titanium(II) bromide (TiBr2) (P63/mmc, hexagonal), (10-11) slab by ML-r2SCAN+rVV10 -> valence band maximum below the vacuum level 4.4 eV
Ga2 P1 Se1 (C2/c, monoclinic), (110) slab by ML-r2SCAN+rVV10 -> valence band maximum below the vacuum level 5.3 eV
Rb2 Sn1 Te4 (P21/m, monoclinic), (001) slab by ML-r2SCAN+rVV10 -> valence band maximum below the vacuum level 4.2 eV
LaTm3S6 (P21/m), (30-1) surface by ML-r2SCAN (remark: 4f levels left out) -> valence band maximum below the vacuum level 6.2 eV
Al8 Cs1 La1 Mg8 N16 Sn2 (I4/m, tetragonal), (101) slab by ML-r2SCAN -> valence band maximum below the vacuum level 3.2 eV
Cr4 Cu1 In1 S8 (F-43m, cubic), (110) slab by ML-r2SCAN+D4 -> valence band maximum below the vacuum level 5.4 eV
La2 O12 Ta3 Y1 (P21, monoclinic), (10-1) slab by ML-r2SCAN -> valence band maximum below the vacuum level 6.4 eV
Al1 Mn1 O3 (R3c, rhombohedral), (01-15) slab by ML-r2SCAN -> valence band maximum below the vacuum level 5.9 eV
calcium monoaluminate (CaAl2O4) (Pnma, orthorhombic), (410) slab by ML-r2SCAN -> valence band maximum below the vacuum level 5.8 eV
C4H12CuN8 (P-1), (01-1) surface by ML-r2SCAN+rVV10 -> valence band maximum below the vacuum level 5.3 eV
S4 Te1 Zn5 (I-4, tetragonal), (110) slab by ML-r2SCAN -> valence band maximum below the vacuum level 6.1 eV
NaTlRaO3 (P2), (010) surface by ML-r2SCAN -> valence band maximum below the vacuum level 4.3 eV
Ba1 Bi2 S4 (P-6, hexagonal), (21-31) slab by ML-r2SCAN -> valence band maximum below the vacuum level 5.0 eV
Ag2 Ca1 Hf1 O4 (Pbcn, orthorhombic), (110) slab by ML-r2SCAN -> valence band maximum below the vacuum level 5.3 eV
Ba1 H6 Ir1 K1 (F-43m, cubic), (110) slab by ML-r2SCAN+rVV10 -> valence band maximum below the vacuum level 4.7 eV
NaMgN (P4/nmm), (001) surface by ML-r2SCAN -> valence band maximum below the vacuum level 1.8 eV
Fr2 Li1 P1 S4 (Fddd, orthorhombic), (100) slab by ML-r2SCAN+rVV10 -> valence band maximum below the vacuum level 4.8 eV
Cs1 Rb1 Sn1 Zn1 (Pnma, orthorhombic), (100) slab by ML-r2SCAN -> valence band maximum below the vacuum level 1.6 eV
Br1 Cl1 Gd2 O2 (P4mm, tetragonal), (001) slab by ML-r2SCAN -> valence band maximum below the vacuum level 7.6 eV
In2 O4 Pd1 (P21/c, monoclinic), (110) slab by ML-r2SCAN+rVV10 -> valence band maximum below the vacuum level 5.2 eV
Nd2 O6 Zn1 Zr1 (P21/c, monoclinic), (111) slab by ML-r2SCAN (remark: 4f levels left out) -> valence band maximum below the vacuum level 6.1 eV
Y2N2S (C2/c), (31-1) surface by ML-r2SCAN -> valence band maximum below the vacuum level 3.3 eV
Bi3 P1 Se3 (P21/m, monoclinic), (001) slab by ML-r2SCAN+D4 -> valence band maximum below the vacuum level 5.3 eV
Al1 Ga1 P2 (Pna21, orthorhombic), (120) slab by ML-r2SCAN+rVV10 -> valence band maximum below the vacuum level 5.7 eV